Rough figures, taken from calculations and perturbed at random.

The approximate PBE0 data give the ε(0/-2) − Ev for an yttrium atom occupying a hafnium lattice site complexed with hydrogen at an interstitial site in zircon-type HfO4Si as about 5.5 eV.
With approximate PBE0, the ε(+1/0) − Ev for an aluminum atom occupying an indium lattice site complexed with a zinc atom occupying an indium lattice site in bixbyite In2O3 (Ia-3, cubic) (remark: the host may rearrange around Al_In–Zn_In(+1)) is 0.73 eV.
When a carbon atom occupying a nitrogen lattice site complexed with a magnesium atom occupying a silicon lattice site in β-N4Si3 (P6_3/m, hexagonal) (remark: C_N–Mg_Si can rearrange into a lower defect) is treated with approximate DFT-r2SCAN, the ε(+2/+1) − Ev is -0.5 eV.
If you need the ε(-1/-2) − Ev for a nitrogen atom occupying a sulfur lattice site complexed with a tungsten-site vacancy in 2H-S2W, approximate DFT-r2SCAN gives about -0.13 eV.
Using approximate DFT-r2SCAN, we find that the ε(0/-1) − Ev for Sc on Si's site next to vanadium (V, which isn't a vacancy) on Si's site in 4H-SiC (P63mc) is 1.5 eV.
The approximate DFT-HSE06 functional places the ε(-1/-2) − Ev for a gallium-site vacancy complexed with hydrogen at an interstitial site in GaP at about 0.90 eV.
Approximate DFT-HSE06 predicts the ε(+3/+1) − Ev for a zirconium atom occupying a gallium lattice site complexed with an oxygen-site vacancy in beta-Ga2O3 (C2/m, monoclinic) (remark: Zr_Ga–v_O(+3) has rearranged away from the named sites) to be about 3.52 eV.
Approximate PBE0 ε(-1/-3) − Ev for Y on Zr's site next to a vacancy of O in HfZrO4 (Pc, an ordered alloy): 5.78 eV.
Property: ε(0/-2) − Ev; system: antisite silicon on the carbon sublattice complexed with interstitial carbon in 4H-CSi (remark: at or just beyond a band edge in HSE06); approximate DFT-r2SCAN value: about 2.8 eV.
The predicted ε(+3/+2) − Ev for a tungsten atom occupying a hafnium lattice site complexed with hydrogen at an interstitial site in monoclinic HfO4Zr (Pc, monoclinic, an ordered alloy), using approximate DFT-r2SCAN, is 2.0 eV.
Approximate PBE0 | a carbon atom occupying a nitrogen lattice site complexed with a carbon atom occupying a nitrogen lattice site in c-BN | ε(+1/0) − Ev | about 0.29 eV
Approximate PBE0 predicts the ε(+1/0) − Ev for a sulfur atom occupying an oxygen lattice site complexed with lithium at an interstitial site in monoclinic HfO2 (P2_1/c, monoclinic) (remark: some electrons of S_O–Li_i(0) may be the host's own; a level of S_O–Li_i may be missing) to be about 5.32 eV.
Approximate DFT-r2SCAN predicts the ε(+2/0) − Ev for a fluorine atom occupying an oxygen lattice site complexed with a gallium atom occupying a magnesium lattice site in MgO to be about 3.91 eV.
